Estimated by a model fitted to DFT

TbTe(100) deposited on PrH2(110) by ML-predicted r²SCAN+rVV10 => work of separation (WoS) 1.04 J m-2
I41/amd Sn(101) on P4/nmm Ba2OTe(001) by ML-predicted r²SCAN+rVV10 (remark: this method failed a lab check: work of separation) => work of separation (WoS) 0.49 J m-2
Pm-3m NbIr3(110) on I4/mcm W5Si3(110) by ML-predicted r²SCAN+rVV10 => work of separation (WoS) 5.34 J m-2
Pm-3m Ni3Ge(100) on P63/mcm Ta5N6(10-10) by ML-predicted r²SCAN+rVV10 => work of separation (WoS) 5.23 J m-2
P63/mmc Ru(0001) on C2/m MgV2O6(001) by ML-predicted r²SCAN+rVV10 (remark: this method failed a lab check: work of separation) => work of separation (WoS) 1.35 J m-2
Co2AlSi2(0001) deposited on K2O(111) by ML-predicted r²SCAN+rVV10 (remark: this method failed a lab check: work of separation) => work of separation (WoS) 0.65 J m-2
P-62m Pd2Ge(10-10) on Im-3m Li(100) by ML-predicted r²SCAN+rVV10 => work of separation (WoS) 2.3 J m-2
Ti2N(210) deposited on Sr3As4(010) by ML-predicted r²SCAN+rVV10 (remark: this method failed a lab check: work of separation) => work of separation (WoS) 2.29 J m-2